Surrogate-model predictions

{"formula": "MgCu₂(100) on Cs₂PtCl₆(100)", "xc": "ML-estimated r²SCAN+rVV10", "remark": "this method failed a lab check: work of separation", "work of separation [J/m²]": 0.3}
{"formula": "P42/ncm AuBr(001) on F-43m GaSb(100)", "xc": "ML-estimated r²SCAN+rVV10", "work of separation [J/m²]": 0.37}
{"formula": "ZrSi₂(001) on CdSnAs₂(110)", "xc": "ML-estimated r²SCAN+rVV10", "remark": "this method failed a lab check: work of separation", "work of separation [J/m²]": 1.3}
{"formula": "YGa₂(0001) on TbHg(110)", "xc": "ML-estimated r²SCAN+rVV10", "work of separation [J/m²]": 2.23}
{"formula": "1T'-MoTe₂(001) on MoB₂(10-11)", "xc": "ML-estimated r²SCAN+rVV10", "work of separation [J/m²]": 1.53}
{"formula": "PrCd(111) on Li(111)", "xc": "ML-estimated r²SCAN+rVV10", "work of separation [J/m²]": 1.23}
{"formula": "LaPb₃(100) on Mo₂B(001)", "xc": "ML-estimated r²SCAN+rVV10", "work of separation [J/m²]": 2.48}
{"formula": "ZrO2-ended BaZrO₃(001) covered by Y(0001)", "xc": "ML-estimated r²SCAN+rVV10", "remark": "this method failed a lab check: a work of adhesion's change between two substrates", "work of separation [J/m²]": 1.66}